Estimates for ideal, clean interfaces

formula & functional & remark & interfacial work of separation [J/m2] \\
\hline
P21/c ZrO2(11-1) on C2/m HgCdO2(100) & ML-estimated r2SCAN+rVV10 & - & 1.4 \\
cubic YH2 (110)/rhombohedral Bi2Te3 (0001) interface & ML-estimated r2SCAN+rVV10 & this method failed a lab check: work of separation & 1.1 \\
orthorhombic FeAl3Si2 (001)/cubic TiPtGe (100) interface & ML-estimated r2SCAN+rVV10 & this method failed a lab check: work of separation & 3.4 \\
tetragonal TaO2 (101)/rhombohedral B13C2 (01-12) interface & ML-estimated r2SCAN+rVV10 & - & 3.6 \\